# Approximate values from a learned model for known or invented materials (not simulated directly)

With ML-r2SCAN meta-GGA, we obtain for TaNi<sub>2</sub>Ga on top of BP (110) an energy per unit interface area of 1.55 J m⁻².
Calculations on NbPtSi on CdTe(110) with ML-r2SCAN meta-GGA yield an energy per unit interface area of 1.27 J m⁻².